Neural-network predictions for materials that may not exist

At the ML-r2SCAN level, RbLi2BO3 (Pnma) (remark: without LO-TO splitting) shows a maximum zone-center phonon frequency (no LO-TO splitting) of 1343 cm^-1.
According to ML-r2SCAN+D3, amorphous As16Ga11S64Se9 (remark: a learned potential made the glass) has an energy of formation (E_form) of -0.14 eV atom⁻¹.
According to ML-r2SCAN+rVV10, SnSrS3 (Pnma, No. 62) has a compression modulus of 61 GPa.
According to ML-r2SCAN, the NbTaO5 (1 0 1) surface (P4/n, No. 85) (from the bulk band edges) has an IP of 8.47 eV.
At the ML-r2SCAN+U level, MoCa2NaF8 (Cmmm, No. 65) (300 K) shows a monoisotopic lattice thermal conductivity of 4.9 W/mK.
According to ML-r2SCAN+rVV10, Sr3Th2TiAs6 (C2/m) has an E_form of -1.42 eV atom⁻¹.
According to ML-r2SCAN+rVV10 with HSE06 band edges, a film of TiAl (101) on In2O3 (01−12) (corundum type) has an n-type barrier height of -0.66 eV.
According to ML-r2SCAN, the (Cu_Al + Al_Cu) defect complex in AlCuS2 (I-42d, No. 122) (charge: 0) has a formation energy of a close antisite pair of 1.40 eV.
According to ML-r2SCAN with HSE06's shift, hafnium boron barium oxide glass (B/(Hf+B+Ba) = 0.2, Ba/(Hf+B+Ba) = 0.15) (remark: a learned potential made the glass; this method failed a lab check) has an estimated Tauc optical gap of 5.64 eV.
At the ML-r2SCAN level, the (111) surface of LuAcCo2C2 (P-4m2) shows a work function of 2.95 eV.
At the ML-r2SCAN+rVV10 with HSE06 band edges level, a film of CoAl (110) on wurtzite-structured AlN (10−10) shows an n-type barrier height of 3.07 eV.
At the ML-r2SCAN level, a single silicon impurity atom in Sr (Im-3m, No. 229) shows a solution energy relative to the elemental solute of -0.13 eV.
According to ML-r2SCAN, ZrCdRbF7 (Cc, No. 9) has a hole effective mass of 19.5 mₑ.
At the ML-r2SCAN with HSE06 band edges level, O vacancy in Mg3CaO4 (P4/mmm) (remark: further charges may be stable) shows a transition level ε(+1/0) measured from the VBM of 3.77 eV.
According to ML-r2SCAN, the (102) surface of BiCO3 (Pmmn) has an IP of 5.81 eV.
According to an ML model of a learned potential, silicon scandium oxide glass (Sc/(Si+Sc) = 0.37) has a density of 2.69 g cm⁻³.